Estimates, from a fitted model

Columns: ML-estimated room-temperature thermal conductivity [W/(m K)]; ML-estimated Debye temperature [kelvin]; ML-estimated bulk modulus [GPa]; ML-estimated formation enthalpy [eV/atom]
Be<sub>0.32</sub>Hg<sub>0.68</sub>Te is 0.89, 165, 46, -0.24
Ca<sub>2.1</sub>La<sub>1.9</sub>Bi<sub>3</sub> is 1.03, 184, 48, -1.07
Ca<sub>2.88</sub>Fe<sub>0.0765</sub>Ni<sub>0.0135</sub>Mn<sub>0.03</sub>Al<sub>2</sub>Si<sub>3</sub>O<sub>12</sub> (Ia-3d, No. 230) is 6.9, 814, 170, -3.40
Ta<sub>2</sub>PdO<sub>6</sub> is 7.0, 426, 210, -2.54
RbAg<sub>5</sub>Te<sub>3</sub> is 0.193, 136, 35, -0.34
Zr<sub>2</sub>NiS<sub>4</sub> is 2.12, 343, 80, -1.56
ZrFeSb is 9.2, 328, 120, -0.59
CsTmSe<sub>2</sub> is 1.69, 203, 40, -1.97